ML estimates (not simulated directly).

With ML-r2SCAN, we obtain for tetragonal GaGe$_3$V$_2$ in P4mm, tetragonal a reflectance at 450 nm of 50.5 %.
Calculations on C4MnOs in P4/mmm with ML-r2SCAN yield a reflectance at 450 nm of 45.3 %.
With ML-r2SCAN, we obtain for a neutral O vacancy in Rb6C10O23 in Amm2 (O-rich) a change in total magnetic moment of 0.00 μB.
Calculations on orthorhombic CuGd$_4$LiO$_8$ in Cmmm, orthorhombic with ML-r2SCAN yield an E(VB) − E(VB−1) in the spin channel of the valence-band maximum of 0.102 eV.